formula	space group	system	method	result
BeMoN2	P63/mmc, #194	T = 300 K	ML-DFT (r2SCAN)	median group velocity of heat-carrying phonons 5.12 km s⁻¹
KScP2S7	P21/c	-	ML-r²SCAN + SOC	Eg (r2SCAN+SOC) 2.63 eV